At the ML-r²SCAN+rVV10 with HSE06 band edges level, a vacant Ag site (Va_{Ag}) in Ag₃AsS₄ (Pmn2₁, orthorhombic) (remark: further charges may be stable) shows a (0/-1) charge transition level above the VBM of 0.10 eV.
According to ML-HSE, a Ga-for-S substitution (Ga_{S}) in stannite Ag₂CdSnS₄ (remark: further charges may be stable) has a (0/-1) charge transition level above the VBM of 1.24 eV.
At the ML-r²SCAN level, CuAlGe₂S₆ (C2/c, monoclinic) shows a conduction-band effective mass of 0.62 m0.
At the ML-r²SCAN+rVV10 level, Ir(001) deposited on Li₃PO₄(010) (remark: this method failed a lab check) shows a work of separation of 0.85 J m⁻².
According to ML-r²SCAN+rVV10, amorphous Zr51Al26Li15Ti8 oxide (remark: a learned potential made the glass) has an E of 131 GPa.
At the ML-r²SCAN level, Mg₃Al₈Ga₄Te₁₄Se₇ (R-3m, rhombohedral) shows a conduction-band effective mass of 0.30 m0.
At the ML-r²SCAN level, the (301) Ir₂TiO₂ surface (P4/mbm, tetragonal) shows a work function of 4.70 eV.
According to ML-r²SCAN+rVV10, cubic Al(111) on an orthorhombic SrZrO₃(010) substrate (remark: this method failed a lab check) has a work of separation of 1.19 J m⁻².
At the ML-r²SCAN level, the (110) CuHg₂BS₄ surface (I-42m, tetragonal) shows an ionization energy of 5.50 eV.
At the ML-r²SCAN+U level, the (110) LaMgB₃O₇ surface (Cmme, orthorhombic) (from the bulk band edges) shows an ionization energy of 7.40 eV.
At the ML-RPBE level, the (100) YMg₄Ag₂ surface (Cmmm, orthorhombic) shows a RPBE adsorption energy of N of -1.08 eV.
According to ML-r²SCAN, Bi and As on each other's sites in BiAsO4 (I422) (charge: 0) has a site-exchange energy for two neighboring atoms of 3.51 eV.